Surrogate-model predictions

HfO2 in Pca21, P on Hf's site next to Ti on Hf's site
functional: ML-predicted DFT-HSE06
remark: shallow levels aren't counted
trap level Et − Ev (1+/2+): 0.55 eV